Source of all values: a machine-learned model estimating the named method's output, not calculations or measurements. Some random noise has been added.

The entry for the Al–vacancy complex (Al_Hf–V_Zr) in HZO (#7, ordered arrangement of the alloy atoms) records the surrogate DFT-HSE06 complex binding energy (neutral pair from neutral constituents, energy released on pairing) as 0.8 eV.
Turning to Br on C's site next to Ti on C's site in C (Fd-3m), the surrogate DFT-HSE06 pairing energy (neutral defects, positive = bound) amounts to about 4.13 eV.
Here the binding energy (positive if they attract) (between neutral defects) for a pair made of N substituting for O and Co in an interstitial position in antiferrodistortive SrTiO₃ is given by surrogate DFT-HSE06 as 3.3 eV.
For Pt on Zn's site next to Ti on Zn's site in ZnTe (F-43m), we find the surrogate DFT-HSE06 binding energy E_b (neutral defects, > 0 is attractive) to be 1.4 eV.
Within the surrogate DFT-HSE06 approximation, the complex binding energy (positive means attraction) for neutral pair from neutral constituents for a Cu–Fe defect pair (Cu(i)–Fe(i)) in cubic Sc2O3 (Ia-3, #206) takes the value about 0.44 eV.
Method: surrogate DFT-HSE06; property: binding energy of the complex (isolated defects minus complex) for neutral pair from neutral constituents; structure: a nearest-neighbor V_O–Mn_Sr pair in tetragonal strontium titanium trioxide; value: 0.8 eV.
Surrogate DFT-HSE06 puts the binding energy (positive if they attract) (between neutral defects) for an oxygen–arsenic defect pair (Oᵢ–As_{O}) in θ-Al₂O₃ at about 2.33 eV.
Note on the ruthenium–ruthenium complex (Ru_i–Ru_Hf) in o-HfO2 (Pca2_1): pairing energy (neutral pair from neutral constituents, positive means attraction) with surrogate DFT-HSE06 is 5.5 eV.
This section concerns Cd on Ga's site next to interstitial O in zinc-blende GaSb (F-43m), whose complex binding energy for neutral pair from neutral constituents (energy cost of separating the pair) in surrogate DFT-HSE06 is 0.3 eV.
Surrogate DFT-HSE06 binding energy E$_{b}$ for neutral pair from neutral constituents (> 0 is attractive) for a C$_{\mathrm{i}}$-Ti$_{\mathrm{Si}}$ pair in 3C-silicon carbide (F$\bar{4}$3m, #216): 0.94 eV.
Applied to a vacancy of B next to interstitial Pt in h-BN (P63/mmc), surrogate DFT-HSE06 gives the E_bind (isolated defects minus complex) for neutral defects as 7.4 eV.
The surrogate DFT-HSE06 number for the binding energy (positive if they attract) (between neutral defects) of Cu_{i}–Se_{O} in anatase TiO2 (I4_1/amd) is 0.1 eV.
Note that the surrogate DFT-HSE06 binding energy E$_b$ for neutral pair from neutral constituents (positive if bound) for Ag on Zn's site next to As on Zn's site in wurtzite ZnO (P63mc) is about 2.8 eV.
At the surrogate DFT-HSE06 level, the binding energy Eb for neutral defects (positive means attraction) for a F–Mo defect pair (F_{O}–Moᵢ) in α-quartz GeO₂ is about -0.01 eV.
